crystal & space group & method & workfunction [eV] \\
\hline
(0001)-oriented PtGa$_3$Se surface & #166 & ML-r²SCAN+D4 & 5.09 \\
(111)-oriented Ni$_3$AlN surface & #221 & ML-r²SCAN & 5.23 \\
(100)-oriented YZr$_4$N$_5$ surface & #71 & ML-r²SCAN & 1.88 \\
(21$\bar{3}$1)-oriented Y$_5$Fe$_3$ surface & #193 & ML-r²SCAN & 3.04 \\
(01$\bar{1}$3)-oriented Ta$_3$W$_2$Mo$_4$ surface & #164 & ML-r²SCAN+rVV10 & 4.62 \\
(001)-oriented Ca$_4$Ga$_2$N surface & #141 & ML-r²SCAN & 2.97 \\
(201)-oriented ZnGa$_4$Co$_4$Rh$_6$ surface & #5 & ML-r²SCAN & 4.63 \\
(210)-oriented Ti$_4$GaC$_2$ surface & #5 & ML-r²SCAN & 3.91 \\